Within ML-HSE06+SOC, Hg0.375Cd0.625Te/Cd0.75Mg0.25Te on CdTe(001) (remark: this method failed a lab check) is found to have a conduction-band offset (Cd₀.₇₅Mg₀.₂₅Te minus Hg₀.₃₇₅Cd₀.₆₂₅Te) of 0.70 eV.

Within ML-r2SCAN with HSE06 band edges, a VIr/Si(100) Schottky contact, with segregated S (remark: this method failed a lab check) is found to have an Ec − EF at the interface of 0.52 eV.